Surrogate-model predictions

estimated HSE06 run on monoclinic ZrO2, tantalum in place of one zirconium atom next to interstitial potassium finished: complex binding energy, Ta_Zr(0) + K_i(0) → Ta_Zr–K_i(0) = 0.33 eV
surrogate HSE06 run on cubic BN, single Fe interstitial adjacent to a single Na atom replacing B (remark: shallow levels aren't counted) finished: position of the +2/+1 level above the VBM = 0.27 eV
ML-predicted HSE06 run on rutile SnO2 (P42/mnm), interstitial Be next to interstitial F finished: binding energy (positive if they attract) (between neutral defects) = 3.2 eV
ML-predicted HSE06 run on beta-Ga2O3, Si_O-Ta_Ga pair finished: binding energy (positive if they attract) (Fermi level at the conduction band's bottom) = 1.14 eV
ML-predicted HSE06 run on ferroelectric orthorhombic HfO2, nearest-neighbor pair of Te at an O site and K substituting for Hf finished: binding energy (positive if they attract) (K_Hf(-3) + Te_O(-1) → K_Hf–Te_O(-4)) = 0.52 eV
ML-estimated HSE06 run on hexagonal La2O3, Ni interstitial in the first coordination shell of a single La vacancy finished: binding energy of the pair in charge state -2 = 1.85 eV
ML-predicted r2SCAN run on quartz-type GeO2, interstitial B atoms carrying total charge +1 finished: migration barrier = 1.69 eV
ML-r2SCAN run on WSe2, P interstitial [+1], bulk 2H finished: migration barrier = 1.13 eV
estimated HSE06 run on wurtzite AlN, Mg on Al's site next to interstitial Be finished: Fermi-level-dependent binding energy at the valence band's top = 0.95 eV
ML-estimated HSE06 run on HfZrO4 (Pc), Lu substituting for Zr and Sc occupying one Hf site side by side, an ordered alloy finished: charge-conserving binding energy for Lu_Zr(+1) + Sc_Hf(+1) → Lu_Zr–Sc_Hf(+2) = 0.83 eV
ML-estimated HSE06 run on litharge-type SnO, P substituting for O and a single Si atom replacing Sn side by side finished: binding energy (positive if they attract) (between neutral defects) = 0.6 eV
ML-predicted HSE06 run on silicon, single O atom replacing Si and substitutional Se on the Si site on neighbouring sites (remark: shallow levels aren't counted) finished: ε(+2/+1) referenced to the valence band edge = 0.4 eV